Estimated by a model fitted to DFT

rutile (titania), pair made of chromium in an interstitial position and a titanium-on-oxygen antisite / estimated hybrid DFT (HSE06) / binding energy for (Ti(O)-Cr(i))[+1] formed from Ti(O)[0] + Cr(i)[+1] (> 0 is attractive) 0.95 eV
zinc-blende GaSb (F-43m), Ca on Ga's site next to Si on Sb's site / ML-predicted hybrid DFT (HSE06) / binding energy for Fermi energy at mid-gap (> 0 is attractive) -0.18 eV